formula  functional  remark  formation energy [eV atom⁻¹]
amorphous Al54H46 at 2.467 g/cm³  ML-r2SCAN+rVV10  a learned potential made the glass  0.0
amorphous Co0.94K0.06  ML-DFT-r2SCAN  a learned potential made the glass  0.2
amorphous Zr0.79B0.21  ML-DFT-r2SCAN  a learned potential made the glass  -0.1
amorphous Si26Ge22Se29Te23  ML-r2SCAN+rVV10  a learned potential made the glass  -0.1
amorphous Si51B37Na12 oxide  ML-r2SCAN+rVV10  a learned potential made the glass  -2.8
amorphous C0.6N0.25B0.15 (density 1.874 g/cm³)  ML-r2SCAN+rVV10  a learned potential made the glass  0.0
amorphous Ta0.71Sr0.29O2.06  ML-r2SCAN+rVV10  a learned potential made the glass  -3.2
amorphous silicon aluminum oxynitride (Si0.74Al0.26O0.784N0.724)  ML-r2SCAN+rVV10  a learned potential made the glass  -2.0
amorphous Se0.51Sb0.27Si0.22  ML-r2SCAN+rVV10  a learned potential made the glass  -0.2
amorphous In0.71Sn0.13Mg0.1Si0.06O1.55  ML-r2SCAN+rVV10  a learned potential made the glass  -1.9
amorphous Ni0.63W0.37  ML-DFT-r2SCAN  a learned potential made the glass  0.2
amorphous La0.59Ti0.26Al0.15O1.63  ML-r2SCAN+rVV10  a learned potential made the glass  -3.6
amorphous In15Ga8S69Se8  ML-r2SCAN+rVV10  a learned potential made the glass  -0.3
amorphous Ge20Si17Se63  ML-r2SCAN+rVV10  a learned potential made the glass  -0.3
amorphous SiNH (atomic ratio Si:N:H = 82:4:14, density 2.195 g/cm³)  ML-r2SCAN+rVV10  a learned potential made the glass  0.2
amorphous Fe72Mo11P17  ML-DFT-r2SCAN  a learned potential made the glass  0.0